Estimated by a model fitted to DFT

## diamond cubic Si [Fd-3m], first-neighbour pair formed by one Ni atom in an interstitial position and P occupying one Si site
estimated HSE06 results
neutral binding energy: -0.07 eV

## wurtzite GaN, C_N-Hf_Ga complex
surrogate HSE06 results
remark: shallow levels aren't counted
ε(+1/0) above the valence band maximum: 0.32 eV

## C [Fd-3m], Sb on C's site next to W on C's site
ML-predicted HSE06 results
remark: shallow levels aren't counted
ε(+1/0) above the valence band maximum: 2.98 eV

## quartz-type GeO2, single H interstitial in the first coordination shell of interstitial Be
ML-estimated HSE06 results
remark: shallow levels aren't counted
+3/+1 level, VBM-referenced: 2.7 eV

## rutile SnO2, Ge replacing a Sn atom paired with a S atom occupying an O site
estimated HSE06 results
binding energy for Ge_Sn(0) + S_O(0) → Ge_Sn–S_O(0): 0.34 eV

## β-Ga2O3, interstitial Li atom in the first coordination shell of Mo substituting for Ga
ML-HSE06 results
remark: shallow levels aren't counted
E_C − ε(+4/+3): 3.13 eV

## TaC, As_C with a neighbouring V_C, rock-salt
estimated r2SCAN results
energy barrier for diffusion (excluding formation): 5.4 eV

## crystalline InGaZnO4, with Ga and Zn ordered in rows, diffusing Mn interstitials in charge state +1
ML-predicted r2SCAN results
kinetic barrier to long-range diffusion: 0.58 eV

## 4H-SiC, As on Si's site next to Mg on C's site
ML-estimated HSE06 results
binding energy in the neutral charge state: 3.21 eV

## zinc-blende ZnTe, substitutional Mn on the Zn sublattice paired with interstitial Fe
surrogate HSE06 results
binding energy (positive if they attract) (between neutral defects): 0.32 eV

## ZrO2, Sn atom at an interstitial site [+2], monoclinic
ML-estimated r2SCAN results
migration barrier: 2.4 eV

## zinc-blende InP, one Ag atom in place of a host In atom and the In vacancy side by side
estimated HSE06 results
binding energy associated with Ag_In(-1) + v_In(0) → Ag_In–v_In(-1): 0.87 eV